formula & symmetry & method & c-axis electron effective mass [m_e] \\
\hline
K8Pr6Se3S12 & P2 & ML-r2SCAN+rVV10 & 1.44 \\